Estimates for ideal, clean interfaces

According to surrogate r2SCAN+rVV10, PdSi(111) [Pnma]/PtSe2(0001) [P-3m1] has a work of separation of 0.93 J/m².
According to surrogate r2SCAN+rVV10, ZrB12(100) [Fm-3m]/ZrW2(110) [Fd-3m] has a work of separation of 5.62 J/m².
At the surrogate r2SCAN+rVV10 level, IrGe4(0001) [P3_121]/CoSi2(111) [Fm-3m] shows a work of separation of 2.78 J/m².
According to surrogate r2SCAN+rVV10, SrRuO3(010) [Pnma]/WC(10-10) [P-6m2] has a work of separation of 2.86 J/m².
At the surrogate r2SCAN+rVV10 level, IrSi(011) [Pnma]/LaSeF(0001) [P6_3/mmc] (remark: this method failed a lab check: work of separation) shows a work of separation of 0.96 J/m².
At the surrogate r2SCAN+rVV10 level, BP(100) [F-43m]/AgInSe2(101) [I-42d] shows a work of separation of 1.91 J/m².
According to surrogate r2SCAN+rVV10, YGe3(001) [Cmcm]/SrZn2P2(0001) [P-3m1] (remark: this method failed a lab check: work of separation) has a work of separation of 1.17 J/m².
According to surrogate r2SCAN+rVV10, the interface between Y(0001) and K-ended cubic perovskite-structured KMgF3(001) (remark: this method failed a lab check: a work of adhesion's change between two substrates) has a work of separation of 0.47 J/m².